- SrLi4TiCr2O8 (P3m1): ML-r2SCAN+U G 80 GPa
- CoAsF$_{5}$ (#71): ML-r2SCAN+U m$_{h}$* 6.2 m_e
- Mg7ZnCo8N8 (I4/mmm), (101) surface: ML-RPBE *OH adsorption energy ΔE from RPBE -0.88 eV
- MnFeB$_{2}$ (1 0 0) (#38): ML-DFT-r2SCAN workfunction 4.19 eV
- Ta$_{7}$NbNi$_{4}$O$_{24}$ (#60): ML-PBEsol+U static dielectric constant ε$_{0}$ 30.2
- a-Nb$_{0.56}$La$_{0.44}$O$_{x}$: ML-r2SCAN with HSE06's shift (remark: a learned potential made the glass; this method failed a lab check) predicted Tauc gap 4.56 eV
- Ba$_{15}$Ta$_{10}$Bi$_{14}$S$_{21}$ (#173): ML-r2SCAN+rVV10 (remark: without LO-TO splitting) highest phonon wavenumber at q = 0 (without LO–TO splitting) 417 1/cm
- NiTe$_{2}$(0001)/InGaO$_{3}$(10-12) Schottky contact: ML-r2SCAN+rVV10 with HSE06 band edges (remark: this method failed a lab check) electron Schottky barrier -0.09 eV